{"compound": "CaSrGeS₄", "space_group": "P2₁/m, no. 11", "system": "at a temperature of 300 K", "method": "ML-r²SCAN", "isotopically pure lattice thermal conductivity [W/(m K)]": 0.89}
{"compound": "Sr₂TaAlGe₄Pt₄", "space_group": "Cmm2, no. 35", "method": "ML-r²SCAN", "resistivity at 300 K [μΩ cm]": 50}
{"compound": "(010) Al₃Ac₂Rb₅O₁₀ surface", "space_group": "Pca2₁, no. 29", "method": "ML-r²SCAN+rVV10", "surface energy [J/m²]": 0.77}
{"compound": "Hg₂Mg₂Zr₁₅Ge", "space_group": "R-3m, no. 166", "system": "V_{Zr}⁰, zirconium-rich environment", "method": "ML-r²SCAN+rVV10", "defect formation energy [eV]": 1.61}